At the ML-r2SCAN+U level, In2Ta3ScO12 (space group No. 65) (calculated at 300 K) shows a frequency at 90% cumulative lattice thermal conductivity of 221 cm^-1.
At the ML-r2SCAN+rVV10 level, ScYZnTe4 (space group No. 10) (calculated at 300 K) shows a frequency at 90% cumulative lattice thermal conductivity of 86 cm^-1.
At the ML-r2SCAN level, CaSiN2 (space group No. 122) (calculated at 300 K) shows a frequency at 90% cumulative lattice thermal conductivity of 377 cm^-1.
At the ML-r2SCAN+U level, ZnFeAs2O7 (space group R-3c) (at 300 K) shows a frequency at 90% cumulative lattice thermal conductivity of 227 cm^-1.
According to ML-r2SCAN, Pb6Pt3CuSe9O27 (space group No. 2) (calculated at 300 K) has a frequency at 90% cumulative lattice thermal conductivity of 162 cm^-1.
According to ML-r2SCAN+rVV10, SnK8Sb4 (space group No. 227) (calculated at 300 K) has a frequency at 90% cumulative lattice thermal conductivity of 59.6 cm^-1.
According to ML-r2SCAN, Rb2NaAlH6 (space group Cmmm) (at 300 K) has a frequency at 90% cumulative lattice thermal conductivity of 108 cm^-1.
According to ML-r2SCAN+U, Ni28O15F15 (space group P1) (at 300 K) has a frequency at 90% cumulative lattice thermal conductivity of 159 cm^-1.
According to ML-r2SCAN, Sr3SeO6 (space group No. 148) (calculated at 300 K) has a frequency at 90% cumulative lattice thermal conductivity of 127 cm^-1.
According to ML-r2SCAN+rVV10, Ga2PbTe4 (space group No. 97) (calculated at 300 K) has a frequency at 90% cumulative lattice thermal conductivity of 132 cm^-1.
At the ML-r2SCAN+U level, Sn2NiTaCeO9 (space group No. 2) (calculated at 300 K) shows a frequency at 90% cumulative lattice thermal conductivity of 179 cm^-1.
According to ML-r2SCAN, Mg3CaGe4B8O24 (space group No. 148) (calculated at 300 K) has a frequency at 90% cumulative lattice thermal conductivity of 201 cm^-1.